Machine-learning estimates for known or invented materials (not simulated directly)

compound; symmetry; method; estimated band gap [eV]
LiBTeO5; P-1, triclinic; ML-DD-r²SCANH with spin-orbit coupling; 5.70